Estimated by a model fitted to DFT

Task: estimate the estimated r²SCAN+rVV10 result for the HfSi (210)/TaP (103) interface.
Answer: W_sep 2.32 J m⁻²